Q: What does ML-DFT-r2SCAN give for a (10-17) slab of Pu3NaRb2O12 (space group No. 166)?
A: The surface energy is 0.33 J/m².

Task: estimate the ML-r2SCAN+rVV10 result for CuBaCl3 (space group No. 62).
Answer: energy of formation -2.04 eV per atom

Q: What does ML-r2SCAN with HSE06 band edges give for S incorporated on the F sublattice (SF) in ZnBa2F6 (space group No. 139) (remark: further charges may be stable)?
A: The transition level above valence band (+1/0) is 2.11 eV.

Q: What does ML-DFT-HSE06 give for Ga2SrTe4 (space group No. 66)?
A: The predicted band gap is 1.07 eV.

Q: What does ML-DFT-r2SCAN give for VOsFe6Ti6 (space group No. 164)?
A: The energy of formation is -0.25 eV per atom.

Q: What does ML-DFT-r2SCAN give for the Nb2AlC–O-terminated diamond(100) interface?
A: The interface energy is -4.43 J/m².

Task: estimate the ML-DFT-r2SCAN result for LiNd4Al3O11 (space group Pm).
Answer: energy of formation -3.46 eV per atom

Task: estimate the ML-r2SCAN+rVV10 result for Al2Sr4GeO8 (space group No. 38).
Answer: mean electron mass 0.88 electron masses

Q: What does ML-HSE06 + SOC give for the junction between In0.1875Al0.0625Ga0.75Sb and GaP0.25As0.75, (001) orientation, at the in-plane lattice constant of GaP (remark: this method failed a lab check)?
A: The electron barrier from the first layer into the second is 0.50 eV.

Task: estimate the ML-DFT-r2SCAN result for MnYAsS6 (space group No. 149).
Answer: shear modulus 30.0 GPa

Task: estimate the ML-DFT-r2SCAN result for SrIrF6 (space group R-3).
Answer: shear modulus 11.3 GPa

Q: What does ML-DFT-HSE06 give for a (20-1) slab of Ta3NdO9 (space group No. 11) (from the bulk band edges) (remark: 4f levels left out)?
A: The ionization potential is 8.38 eV.

Task: estimate the ML-DFT-r2SCAN result for PdY2Si2 (space group No. 127).
Answer: energy of formation -0.95 eV per atom

Q: What does ML-r2SCAN with HSE06 band edges give for Ni on Co's site in CaCo2O4 (space group Pnma) (remark: further charges may be stable)?
A: The transition level above valence band (0/-1) is 1.77 eV.

Q: What does ML-DFT-r2SCAN give for Pd5Cu4Al (space group P4/mmm)?
A: The energy of formation is -0.35 eV per atom.

Q: What does ML-r2SCAN+U give for SrFe8Ni7O16 (space group P21)?
A: The mean linear thermal expansion at 300 K is 7.8 ppm/K.

Q: What does ML-r2SCAN+D3 give for amorphous Si21Sb6Te73 (at.%) (remark: a learned potential made the glass)?
A: The formation energy is 0.04 eV/atom.

Task: estimate the ML-DFT-r2SCAN result for HgAg2SiS4 (space group No. 33) (300 K).
Answer: isotopically pure lattice thermal conductivity 0.323 W/(m K)

Task: estimate the ML-r2SCAN+U, with HSE06's ε∞ result for V3Fe2NaO12 (space group No. 2).
Answer: static permittivity 14.2

Task: estimate the ML-DFT-HSE06 result for N incorporated on the O sublattice (NO) in strontium peroxide (space group No. 15) (remark: further charges may be stable).
Answer: transition level above valence band (0/-1) 3.11 eV

Q: What does ML-r2SCAN+U give for BeSrBaO3 (space group No. 14) (remark: without LO-TO splitting)?
A: The top optical phonon is 912 cm⁻¹.

Task: estimate the ML-DFT-HSE06 result for amorphous Ta0.73Si0.27O1.963N0.268 (remark: a learned potential made the glass).
Answer: predicted gap with tail states 3.90 eV

Task: estimate the ML-HSE06 + SOC result for Si0.90625Sn0.09375/MgS on GaAs(110) (remark: this method failed a lab check).
Answer: hole barrier from the first layer into the second 2.45 eV

Q: What does ML-HSE06 + SOC give for the junction between AlP0.1875As0.8125 and Ga0.75Al0.25As, (001) orientation, at the in-plane lattice constant of In0.75Al0.25As0.1875P0.8125 (remark: this method failed a lab check)?
A: The electron barrier from the first layer into the second is 0.00 eV.

Task: estimate the ML-DFT-r2SCAN result for Y2Hf3Sn (space group Pm).
Answer: plasma frequency 2.20 eV

Task: estimate the ML-DFT-r2SCAN result for the (10-10) surface of Mg4Sb2O9 (space group P-3c1) (from the bulk band edges).
Answer: ionization potential 6.65 eV

Q: What does ML-DFT-r2SCAN give for a (01-12) slab of ZnRh3Y2 (space group No. 166)?
A: The work function is 3.60 eV.

Q: What does ML-DFT-HSE06 give for AgLiKSbS4 (space group No. 82)?
A: The predicted band gap is 2.25 eV.

Q: What does ML-DFT-r2SCAN give for WMoHg2O8 (space group No. 15)?
A: The mean electron mass is 1.54 electron masses.

Task: estimate the ML-DFT-r2SCAN result for the MoIr3–InGaAs2(110) interface.
Answer: interface energy 1.26 J/m²

Task: estimate the ML-r2SCAN+rVV10 with HSE06 band edges result for Ti2CCl2/1L BiOBr (remark: this method failed a lab check).
Answer: electron barrier -0.09 eV

Task: estimate the ML model of the study of a defect (r2SCAN, against HSE06's band edges, with one trapped carrier's self-interaction removed) result for Nb incorporated on the N sublattice (NbN) in c-boron nitride (remark: further charges may be stable).
Answer: defect's formation energy in mid-gap, under the growth that favours it 8.67 eV